# ML estimates for materials that may not exist (not simulated directly)

At the ML-r²SCAN+rVV10 level, amorphous Zr87Al13 oxide (remark: a learned potential made the glass) shows a mass density (ρ) of 5.3 g/cm3.